Calculated results with some random noise added

At the approximate HSE06 level, the Al_Si-Ga_Si pair in diamond cubic Si shows a reaction energy gain for Al_Si(-1) + Ga_Si(-1) → Al_Si–Ga_Si(-2) of -0.25 eV. According to approximate HSE06, the V_N defect immediately neighbouring one O atom in place of a host N atom in bulk hexagonal BN (remark: O_N–v_N(+1) has rearranged away from the named sites; O_N–v_N can rearrange into a lower defect) has a binding energy evaluated at mid-gap of -0.57 eV. According to approximate r2SCAN, Al(Ta) diffusing via V(Ta) in WC-type TaN (remark: 2 of the search's elastic bands or relaxations gave no result, which could hide a lower path) has a diffusion barrier (within the (0 0 1) plane) of 3.9 eV. At the approximate r2SCAN level, interstitial Ti [+4] in 3C-SiC shows a migration barrier (in all three dimensions) of 3.54 eV. According to approximate HSE06, Sr occupying one Hf site as a nearest neighbour of the Sc_Hf substitutional defect in Hf0.5Zr0.5O2 in hafnia's polar orthorhombic form, with Hf and Zr in alternate (001) planes has a 0/-1 charge-state transition energy above the VBM of 0.72 eV. At the approximate HSE06 level, the nearest-neighbour pair of a single Al atom replacing Sc and Al on the Sc sublattice in cubic Sc2O3 (Ia-3) shows a stabilization energy of the pair in Al_Sc(0) + Al_Sc(+1) → Al_Sc–Al_Sc(+1) of -0.11 eV. According to approximate HSE06, the In-on-Hf substitution with In at a site normally held by Hf as its nearest neighbour in monoclinic HfO2 (P21/c) has a E(0/-2) − E_VBM of 1.53 eV. At the approximate r2SCAN level, In_Zr bound to a nearest-neighbour Zr vacancy in ZrN (Fm-3m) (rock-salt) shows a migration enthalpy (in all three dimensions) of 4.56 eV.